Estimates for ideal, clean interfaces

Fd-3m SrPd2(110) on R-3m NaLuS2(10-14) / ML-estimated r²SCAN+rVV10 (remark: this method failed a lab check: work of separation) / work of separation: 1.35 J/m²
marcasite-type NiSb2(101) deposited on tetragonal TaMoN(001) / ML-estimated r²SCAN+rVV10 / work of separation: 1.42 J/m²
interface between V(110) and CoSi2(110) / ML-estimated r²SCAN+rVV10 (remark: this method has passed no lab check, and failed one on pairs that react) / work of separation: 4.64 J/m²
hexagonal MoTe2(0001) deposited on trigonal Pr2O2S(0001) / ML-estimated r²SCAN+rVV10 / work of separation: 0.34 J/m²
fcc Rh(100) deposited on orthorhombic NiSi(011) / ML-estimated r²SCAN+rVV10 / work of separation: 4.58 J/m²
P63/mmc Tl(10-11) on Fm-3m SrS(100) / ML-estimated r²SCAN+rVV10 (remark: this method failed a lab check: work of separation) / work of separation: 0.49 J/m²
Pm-3m RuAl(110) on P-3m1 ZrSe2(0001) / ML-estimated r²SCAN+rVV10 (remark: this method failed a lab check: work of separation) / work of separation: 1.12 J/m²
tetragonal SrGa4(101) deposited on rock-salt NaI(100) / ML-estimated r²SCAN+rVV10 (remark: this method failed a lab check: work of separation) / work of separation: 0.4 J/m²
hexagonal Ti2AlC(0001) deposited on rhombohedral Bi2Te3(0001) / ML-estimated r²SCAN+rVV10 (remark: this method failed a lab check: work of separation) / work of separation: 2.63 J/m²
hexagonal Ru(0001) deposited on tetragonal CuGaTe2(110) / ML-estimated r²SCAN+rVV10 (remark: this method failed a lab check: work of separation) / work of separation: 2.2 J/m²
tetragonal TaO2(100) deposited on rhombohedral Al4C3(0001) / ML-estimated r²SCAN+rVV10 (remark: this method failed a lab check: work of separation) / work of separation: 1.07 J/m²
trigonal Sc2C(0001) deposited on tetragonal SrGa4(101) / ML-estimated r²SCAN+rVV10 / work of separation: 2.47 J/m²